Estimates, from a fitted model

Each compound, then its ML-estimated highest phonon frequency [wavenumbers]
Cr2Cd0.9Hg0.1Se4, 292
Ca0.7Eu0.3B6, 1283
RbTaSi3O9, 1165
K3MnH5, 1211
Cs2SnF6, 564
ClOF5, 1237
MnPS1.5Te1.5, 567
CsNbGe3O9 (P-6c2), 989
CeSn, 148
Ba5Ti5O14, 528
Sn0.2Si0.8, 489
BiOCl0.64Br0.36, 512
CsI2Cl5O6F4, 909
Gd2NiPtO6, 642
CsZnCl3, 317
Mg3B6Se2, 861
Mg0.1Cd0.9Te, 232
Rb4BeAs2, 668
CaGd2NiO5, 747
EuZnO3, 583
Ba4AlHgN4, 745
Fe4Bi2Se9, 274
SeSiO4, 1003
Ba4Ru3O10, 670
YTaSe4, 256
Ba6Zn3Cr3CdO19, 823
Ho3InCo, 195
Mg2Mn3Co3Ge4, 335
Zr3Ni2, 240
Ba2NiTeS6, 420
BHg5O6, 1064
BeSiP2, 613